Surrogate-model predictions

Crystal  Symmetry  Case  Method  Remark  Result
β-Ga2O3  -  nearest-neighbour configuration of Sn occupying one Ga site and N at an interstitial site  ML-estimated HSE06  -  association energy for Sn_Ga(+1) + N_i(-1) → Sn_Ga–N_i(0) 0.62 eV
monoclinic HfO2  -  W-on-Hf substitution and Cu at an interstitial site side by side  estimated HSE06  -  complex binding energy, W_Hf(0) + Cu_i(-1) → W_Hf–Cu_i(-1) 0.8 eV
wurtzite GaN  -  P on the Ga site next to W substituting for Ga  ML-predicted HSE06  shallow levels aren't counted  +1/0 thermodynamic level (from VBM) 3.02 eV
silicon  -  Si-site Mg with an adjacent Si vacancy in the -2 charge state  ML-estimated HSE06  -  migration barrier 1.97 eV
SiC  -  diffusing Zr interstitials [+2], 4H  ML-predicted r2SCAN  -  migration enthalpy 2.11 eV
alpha-quartz SiO2  P3221  first-neighbour pair formed by substitutional C on the O site and Zn at a site normally held by Si  ML-HSE06  -  binding energy evaluated at the conduction band's bottom -2.78 eV